Surrogate-model predictions

Task: estimate the surrogate r²SCAN+rVV10 result for LiYF<sub>4</sub> (112) covered by Re (0001) (remark: this method failed a lab check: a work of adhesion's change between two substrates).
Answer: ideal work of separation (W<sub>sep</sub>) 0.6 J m⁻²

Q: What does surrogate r²SCAN+rVV10 give for the hexagonal TaB<sub>2</sub> (0001)/zircon-type NbBO<sub>4</sub> (110) interface (remark: this method failed a lab check: work of separation)?
A: The separation work is 3.07 J m⁻².

Task: estimate the surrogate r²SCAN+rVV10 result for I4/mcm Nb5Ge3(110) on Pnma GdAlO3(001) (remark: this method failed a lab check: work of separation).
Answer: separation work 1.81 J m⁻²

Task: estimate the surrogate r²SCAN+rVV10 result for the cubic BaO (100)/tetragonal LiOH (001) interface.
Answer: separation work 0.68 J m⁻²

Q: What does surrogate r²SCAN+rVV10 give for Pm-3m UO3(100) on Pm-3m BaZrO3(100)?
A: The separation work is 1.63 J m⁻².

Task: estimate the surrogate r²SCAN+rVV10 result for the hexagonal V<sub>2</sub>AlC (0001)/tetragonal BaCu<sub>2</sub>O<sub>2</sub> (100) interface (remark: this method failed a lab check: work of separation).
Answer: separation work 2.56 J m⁻²

Q: What does surrogate r²SCAN+rVV10 give for R-3m RbLaSe2(0001) on Pnma GaO2H(100)?
A: The separation work is 0.23 J m⁻².

Task: estimate the surrogate r²SCAN+rVV10 result for the cubic YPd<sub>3</sub> (110)/body-centered tetragonal In (001) interface.
Answer: separation work 3.06 J m⁻²

Q: What does surrogate r²SCAN+rVV10 give for Ag2BaSnSe4(001) (I222) with a Ni2Ge(100) (Pnma) overlayer (remark: this method failed a lab check: work of separation)?
A: The separation work is 1.1 J m⁻².

Q: What does surrogate r²SCAN+rVV10 give for the tetragonal YSi<sub>2</sub> (001)/rock-salt KF (100) interface (remark: this method failed a lab check: work of separation)?
A: The separation work is 0.28 J m⁻².

Q: What does surrogate r²SCAN+rVV10 give for the tetragonal MoSi<sub>2</sub> (001)/sodalite-type Ca<sub>4</sub>Al<sub>6</sub>O<sub>13</sub> (100) interface (remark: this method failed a lab check: work of separation)?
A: The separation work is 0.98 J m⁻².

Task: estimate the surrogate r²SCAN+rVV10 result for the tetragonal AgGaS<sub>2</sub> (110)/β-BaCu<sub>4</sub>S<sub>3</sub> (010) interface.
Answer: separation work 0.5 J m⁻²

Task: estimate the surrogate r²SCAN+rVV10 result for Pm-3n V3Ge(110) on Pm-3m NdHg(111).
Answer: separation work 3.19 J m⁻²

Task: estimate the surrogate r²SCAN+rVV10 result for the cubic Nb<sub>3</sub>Sn (110)/rhombohedral GaF<sub>3</sub> (01-12) interface (remark: this method failed a lab check: work of separation).
Answer: separation work 1.91 J m⁻²

Q: What does surrogate r²SCAN+rVV10 give for the orthorhombic IrSi (010)/hexagonal V<sub>2</sub>AlC (0001) interface?
A: The separation work is 4.96 J m⁻².

Q: What does surrogate r²SCAN+rVV10 give for Fm-3m ThN(111) on P6/mmm YGa2(0001)?
A: The separation work is 2.93 J m⁻².

Q: What does surrogate r²SCAN+rVV10 give for the trigonal BeF<sub>2</sub> (10-10)/tetragonal Ca<sub>4</sub>As<sub>2</sub>O (101) interface?
A: The separation work is 1.18 J m⁻².

Q: What does surrogate r²SCAN+rVV10 give for ZrSiO<sub>4</sub> (101) covered by Hf (0001) (remark: this method failed a lab check: a work of adhesion's change between two substrates)?
A: The ideal work of separation (W<sub>sep</sub>) is 1.99 J m⁻².

Q: What does surrogate r²SCAN+rVV10 give for the tetragonal V<sub>5</sub>Si<sub>3</sub> (100)/tetragonal SrHCl (001) interface (remark: this method failed a lab check: work of separation)?
A: The separation work is 0.67 J m⁻².

Task: estimate the surrogate r²SCAN+rVV10 result for the tetragonal MoO<sub>2</sub> (001)/cubic BaO (100) interface (remark: this method failed a lab check: work of separation).
Answer: separation work 1.16 J m⁻²

Q: What does surrogate r²SCAN+rVV10 give for the hexagonal BN (0001)/cubic C (100) interface?
A: The separation work is 1.22 J m⁻².

Q: What does surrogate r²SCAN+rVV10 give for the delafossite CuCrO<sub>2</sub> (1-102)/cubic PtP<sub>2</sub> (100) interface?
A: The separation work is 1.28 J m⁻².

Task: estimate the surrogate r²SCAN+rVV10 result for Pm-3m PrCd(110) on P63/mmc CuScO2(11-20) (remark: this method failed a lab check: work of separation).
Answer: separation work 1.71 J m⁻²

Q: What does surrogate r²SCAN+rVV10 give for the cementite-type Cr<sub>3</sub>C (001)/orthorhombic ScAlN<sub>2</sub> (110) [wurtzite (10-10)] interface (remark: this method failed a lab check: work of separation)?
A: The separation work is 3.72 J m⁻².